Estimates, from a fitted model

# ML-estimated band gap [electronvolts]; ML-estimated static dielectric constant; ML-estimated hardness H [HV]
Rb2Ru3Se3O16 | 1.76, 8.7, 439
ScSe4Sb | 0.96, 26.3, 148
Na3Gd3Ga4Te6S6 | 1.90, 12.9, 222
Cs0.58Rb0.42GaS2 | 3.74, 8.0, 160
Dy2Ho2Ta2O11 | 4.46, 19.7, 728
CuInSn0.4Pb0.6Se4 | 1.05, 15.2, 180
Zn0.72Hg0.28Se | 1.41, 11.7, 123
BeGeAsSb | 0.91, 13.8, 681
EuLu2S4 | 1.89, 14.2, 317
AgGeInTe4 (I-4) | 0.83, 13.6, 190
Rb2KGdI6 | 3.29, 6.3, 53
Cu2GeSe0.3S2.7 (Imm2) | 1.52, 12.6, 335
K2SrSnS4 | 3.19, 9.6, 138
Yb0.03Lu1.97S3 | 3.18, 13.1, 398
KScTe2 | 1.67, 13.5, 144
InP0.85Sb0.15 | 0.99, 13.8, 435
Sn0.06Te0.14Pb0.86Se0.94 | 0.27, 233, 57
CdSe0.74Te0.26 | 1.49, 10.0, 83
Zr0.99Hf0.01Se2 | 1.13, 39.3, 171
Cs2SeI2Br4 | 1.76, 8.7, 72
Co0.6Mg0.4As2O6 | 3.30, 7.7, 613
Co0.3Ni0.7O | 3.42, 12.2, 593
Cs0.98Na0.02InS2 | 3.40, 8.9, 125
GaPSe4 | 2.36, 9.2, 240